A fitted model's guesses.

With ML-r2SCAN meta-GGA, we obtain for an amorphous SiO2–HfO2 dielectric stack incorporating a layer of Gd–Tb–O with cation fractions of 75% Gd and 25% Tb (remark: a learned potential made the glass; this method failed a lab check; the HfO2 is largely crystalline) a threshold voltage shift ΔVth of -0.44 V.
Calculations on Nb2V4Cu3C3 (space group C2/c, No. 15) with ML-r2SCAN meta-GGA yield an enthalpy of formation of -0.4 eV atom⁻¹.
Calculations on amorphous La62Nb38 oxide with ML-r2SCAN+rVV10 (remark: a learned potential made the glass) yield a Young's modulus E of 78 GPa.
Calculations on the CoGa3/Si(110) metal-semiconductor junction with ML-r2SCAN with HSE06 band edges (remark: this method failed a lab check) yield an electron injection barrier of 0.6 eV.
Calculations on ZrMoO5 (space group P212121, No. 19) with ML-r2SCAN+rVV10 yield a hole effective mass mh* of 5 m₀.
Calculations on ScPt6In (space group P4/mmm, No. 123) with ML-r2SCAN meta-GGA yield an enthalpy of formation of -0.8 eV atom⁻¹.
With ML-HSE06 hybrid DFT, we obtain for amorphous Si0.89Mg0.11O1.11N0.52 (remark: a learned potential made the glass) an estimated energy gap including band tails of 4.6 eV.
Calculations on the interface of PbSnO3 with LaScO3, strained to Sr0.5Pb0.5ZrO3 (001) with an ML model of a dielectric-dependent hybrid + spin-orbit coupling (remark: this method failed a lab check) yield a conduction band offset of LaScO3 with respect to PbSnO3 of 2.6 eV.